Q: What does ML-r²SCAN+rVV10 give for amorphous La49Si43Mo8 oxide (remark: a learned potential made the glass)?
A: The gravimetric density is 4.86 g cm⁻³.

Q: What does ML-r2SCAN meta-GGA give for amorphous Ni25B37Cu38 (remark: a learned potential made the glass)?
A: The gravimetric density is 7.53 g cm⁻³.

Q: What does ML-r²SCAN+rVV10 give for amorphous boron germanium oxynitride (B₀.₅₁Ge₀.₄₉O₀.₈₉₁N₀.₅₆₉) (remark: a learned potential made the glass)?
A: The gravimetric density is 3.16 g cm⁻³.

Task: estimate the ML-r2SCAN meta-GGA result for Co₀.₇₇Ir₀.₁₇Al₀.₀₄P₀.₀₂ amorphous alloy (remark: a learned potential made the glass).
Answer: gravimetric density 10.96 g cm⁻³